Task: estimate the ML-r²SCAN with hybrid band edges result for the interface between GexZr1−xO2 (x = 0.7) and Ge (remark: a learned potential made the glass; this method failed a lab check).
Answer: conduction band offset (barrier for electrons) 1.84 eV

Task: estimate the ML-r²SCAN+rVV10 result for triclinic BeBr6CdI6K4Pd2 [P-1, No. 2].
Answer: conduction-band effective mass 1.75 m₀

Task: estimate the ML-r²SCAN result for orthorhombic AlCd [Pmmn, No. 59].
Answer: resistivity ρ at 300 K 5.6 micro-ohm cm

Q: What does ML-r²SCAN give for monoclinic Mg3N4W [C2/m, No. 12]?
A: The static dielectric constant is 11.5.